Estimated by a model fitted to DFT

| formula | theory | remark | work of separation [J/m²] |
|---|---|---|---|
| tetragonal titanium aluminide (101) with a hexagonal rhenium(0001) overlayer | ML-estimated r²SCAN+rVV10 | - | 5.29 |
| Pm-3m LaB6(111) on Fm-3m Cu(100) | ML-estimated r²SCAN+rVV10 | - | 2.3 |
| tetragonal hafnium dihydride (101) with an orthorhombic hafnium monosilicide (001) overlayer | ML-estimated r²SCAN+rVV10 | - | 2.23 |
| rhombohedral lanthanum aluminate (0001) with a cubic SrPd<sub>2</sub>(111) overlayer | ML-estimated r²SCAN+rVV10 | this method failed a lab check: work of separation | 1.42 |
| cubic V<sub>3</sub>Sb(100) with a Cu3Au-type NbIr<sub>3</sub>(100) overlayer | ML-estimated r²SCAN+rVV10 | - | 5.01 |
| Al<sub>3</sub>Sc(111) on a nickel disilicide (111) (fluorite structure) substrate | ML-estimated r²SCAN+rVV10 | this method has passed no lab check, and failed one on pairs that react | 2.16 |
| P42/mmc PtS(100) on Fm-3m ZrO2(111) | ML-estimated r²SCAN+rVV10 | - | 1.02 |
| tetragonal dititanium nitride (111) with a D8m pentavanadium trisilicide (100) overlayer | ML-estimated r²SCAN+rVV10 | - | 4.16 |
| rhombohedral TiNb<sub>3</sub>O<sub>6</sub>(10-11) with a cubic magnesium germanide (110) overlayer | ML-estimated r²SCAN+rVV10 | - | 1.15 |
| hexagonal titanium monoselenide (10-10) with a tetragonal molybdenum dioxide (001) overlayer | ML-estimated r²SCAN+rVV10 | - | 1.75 |
| P4132 Nb3Al2C(110) on Pm-3m SrHg(110) | ML-estimated r²SCAN+rVV10 | - | 2.05 |
| orthorhombic silicon disulfide (010) with a bct indium(101) overlayer | ML-estimated r²SCAN+rVV10 | this method failed a lab check: work of separation | 0.21 |
| tantalum(110) on a cobalt disilicide (111) (fluorite structure) substrate | ML-estimated r²SCAN+rVV10 | this method has passed no lab check, and failed one on pairs that react | 4.37 |
| tetragonal copper gallium telluride (110) with a rhombohedral copper indium oxide (01-12) overlayer | ML-estimated r²SCAN+rVV10 | - | 0.9 |
| orthorhombic BaAg<sub>2</sub>(011) with an orthorhombic copper diselenide (101) overlayer | ML-estimated r²SCAN+rVV10 | - | 1.53 |
| C2/c Li3TaO4(001) on Fm-3m HfO2(111) | ML-estimated r²SCAN+rVV10 | - | 1.39 |
| hexagonal Ti<sub>2</sub>AlC(0001) with a monoclinic Ta<sub>6</sub>S(10-1) overlayer | ML-estimated r²SCAN+rVV10 | - | 4.02 |
| cubic magnesium selenide (100) with an oP<sub>10</sub>-CrB<sub>4</sub>(101) overlayer | ML-estimated r²SCAN+rVV10 | this method failed a lab check: work of separation | 1.09 |
| α-Ga(111) with a rhombohedral arsenic(0001) overlayer | ML-estimated r²SCAN+rVV10 | - | 0.79 |
| rhombohedral alumina(01-12) with a rhombohedral Sr<sub>3</sub>P<sub>2</sub>O<sub>8</sub>(0001) overlayer | ML-estimated r²SCAN+rVV10 | - | 1.26 |
| orthorhombic GeAsSe(001) with a hexagonal Nb<sub>3</sub>Se<sub>4</sub>(10-10) overlayer | ML-estimated r²SCAN+rVV10 | this method failed a lab check: work of separation | 0.81 |
| Pnma YF3(010) on Pm-3m RbHgF3(110) | ML-estimated r²SCAN+rVV10 | - | 0.98 |
| titanium aluminide (101) on a magnesium gallate (001) (spinel structure) substrate | ML-estimated r²SCAN+rVV10 | this method failed a lab check: a work of adhesion's change between two substrates | 1.27 |
| B32 LiGa(111) with a L12-ordered CuAu<sub>3</sub>(111) overlayer | ML-estimated r²SCAN+rVV10 | - | 1.82 |
| rhombohedral sodium lutetium sulfide (0001) with a hexagonal niobium nitride (10-11) overlayer | ML-estimated r²SCAN+rVV10 | this method failed a lab check: work of separation | 0.76 |
| tetragonal titanium hydride (101) with a tetragonal Hf<sub>3</sub>Te<sub>2</sub>(001) overlayer | ML-estimated r²SCAN+rVV10 | - | 0.5 |
| P63/mmc PdTe(10-11) on Fm-3m NaF(100) | ML-estimated r²SCAN+rVV10 | this method failed a lab check: work of separation | 0.22 |
| tetragonal zinc cyanamide (110) with a B2 LiTl(110) overlayer | ML-estimated r²SCAN+rVV10 | this method failed a lab check: work of separation | 0.93 |
| Pnma Ru2Si(010) on Ama2 Sr2GeSe4(010) | ML-estimated r²SCAN+rVV10 | this method failed a lab check: work of separation | 1.3 |
| orthorhombic perovskite SRO(100) with a hexagonal Zr<sub>5</sub>Si<sub>3</sub>(10-10) overlayer | ML-estimated r²SCAN+rVV10 | - | 3.95 |
| tetragonal iron platinum (001) with a cubic LuRh<sub>2</sub>(110) overlayer | ML-estimated r²SCAN+rVV10 | - | 4.18 |
| tetragonal tin dioxide (110) with an orthorhombic ScAlN<sub>2</sub>(010) [wurtzite (10-10)] overlayer | ML-estimated r²SCAN+rVV10 | - | 1.75 |